Estimates from a network trained on simulations for known or invented materials (not calculations):

According to ML-r²SCAN shifted to the HSE06 gap, orthorhombic CsZnVO₄ in #62 has an optical anisotropy Δn (589 nm) of 0.0242.
According to ML-r²SCAN shifted to the HSE06 gap+SOC, trigonal CsSrBiBr₆ in #149 has an optical anisotropy Δn (589 nm) of 0.0173.
At the ML-r²SCAN shifted to the HSE06 gap level, monoclinic KCu₂Ca₂V₃O₁₂ in #15 shows an optical anisotropy Δn (589 nm) of 0.089.
According to ML-r²SCAN shifted to the HSE06 gap, Na2SrAl4Ge4O16 in Iba2 has an optical anisotropy Δn (589 nm) of 0.0106.
According to ML-r²SCAN+U shifted to the HSE06 gap, triclinic LiCa₂Cd₂Si₅O₁₄(OH) in #2 has an optical anisotropy Δn (589 nm) of 0.0165.
According to ML-r²SCAN+U shifted to the HSE06 gap, monoclinic Sr₅U₃V₂F₂₈ in #5 has an optical anisotropy Δn (589 nm) of 0.066.
According to ML-r²SCAN shifted to the HSE06 gap, monoclinic Ba₂HfSiO₆ in #14 has an optical anisotropy Δn (589 nm) of 0.0122.
According to ML-r²SCAN+rVV10 shifted to the HSE06 gap, triclinic PdIn₂SiSe₆ in #2 has an optical anisotropy Δn (589 nm) of 0.64.
At the ML-r²SCAN+rVV10 shifted to the HSE06 gap level, triclinic C₈H₅Mn₂NO₈ in #2 shows an optical anisotropy Δn (589 nm) of 0.36.
According to ML-r²SCAN+rVV10 shifted to the HSE06 gap, monoclinic WO(P₂O₇) in #12 has an optical anisotropy Δn (589 nm) of 0.136.
At the ML-r²SCAN+rVV10 shifted to the HSE06 gap level, monoclinic CrO(P₂O₇) in #12 shows an optical anisotropy Δn (589 nm) of 0.95.
According to ML-r²SCAN shifted to the HSE06 gap, rhombohedral Mg₃₀TiSnO₃₂ in #160 has an optical anisotropy Δn (589 nm) of 0.035.